# Machine-learning estimates (not simulated directly)

IrSiO4 (C2, no. 5); ML-r2SCAN; resistivity–mean free path product along the best axis 45 ×10⁻¹⁶ Ω m²
ZrRu/GaP(001) Schottky junction; ML-r2SCAN with HSE06 band edges (remark: this method failed a lab check); ΦBp 1.3 eV